ML-DFT (r2SCAN) gives Ta8Ru3Pd (P4/mmm) an elastic constant (C13) of 185 GPa.

ML-DFT (r2SCAN) predicts that O2SbZr2 (I4/mmm, No. 139) has an elastic constant (C13) of 91 GPa.

ML-r²SCAN+rVV10 predicts that RbTe2Y (C2/c, No. 15) has an elastic constant (C13) of 19 GPa.

ML-DFT (r2SCAN) gives CsK3O4Ti (P-1, No. 2) an elastic constant (C13) of 28 GPa.

ML-r²SCAN+rVV10 gives BiTe3Th2 (P-4m2, No. 115) an elastic constant (C13) of 46 GPa.

ML-DFT (r2SCAN) gives Mg2Pd9Sn (Cmmm, No. 65) an elastic constant (C13) of 129 GPa.

ML-DFT (r2SCAN) gives Ga3Rh4V (P4/mmm, No. 123) an elastic constant (C13) of 179 GPa.

ML-DFT (r2SCAN) gives PdAgAl3 (P3m1) an elastic constant (C13) of 64 GPa.

ML-DFT (r2SCAN) gives Co5Ga18Mg12Pd10Rh15 (Cm, No. 8) an elastic constant (C13) of 104 GPa.

ML-DFT (r2SCAN) gives YIr2Ga2 (P4/nmm) an elastic constant (C13) of 138 GPa.

ML-DFT (r2SCAN) predicts that Hf3Ni4ReZr3 (P1, No. 1) has an elastic constant (C13) of 114 GPa.

ML-DFT (r2SCAN) predicts that CaIn2S4 (Imma, No. 74) has an elastic constant (C13) of 53 GPa.

ML-r²SCAN+rVV10 gives Ge5H16N2O11Se2U (P-1, No. 2) an elastic constant (C13) of 16 GPa.

ML-DFT (r2SCAN) predicts that Ca2Ge3Ir4Sc (P-4m2, No. 115) has an elastic constant (C13) of 109 GPa.

ML-r²SCAN+rVV10 predicts that CaSb2Si (I-42d, No. 122) has an elastic constant (C13) of 33 GPa.

ML-DFT (r2SCAN) predicts that Al2Pt9Sc (P4/mmm, No. 123) has an elastic constant (C13) of 191 GPa.

ML-r²SCAN+rVV10 predicts that Er2RhSi3 (P4/nbm, No. 125) has an elastic constant (C13) of 64 GPa.

ML-DFT (r2SCAN) predicts that CaPd4P2 (P42/mnm) has an elastic constant (C13) of 118 GPa.

ML-DFT (r2SCAN) gives Bi2Ag (I4/mmm) an elastic constant (C13) of 46 GPa.

ML-DFT (r2SCAN) gives As4AuFe6 (P-6m2, No. 187) an elastic constant (C13) of 76 GPa.

ML-r²SCAN+U gives F8O2V5 (P21, No. 4) an elastic constant (C13) of 98 GPa.

ML-DFT (r2SCAN) gives CuFe2Zr (I4/mmm, No. 139) an elastic constant (C13) of 107 GPa.

ML-r²SCAN+U predicts that Ba3O8Ru3 (P-1, No. 2) has an elastic constant (C13) of 86 GPa.

ML-DFT (r2SCAN) gives Bi2O13Sc4Te (Fddd, No. 70) an elastic constant (C13) of 111 GPa.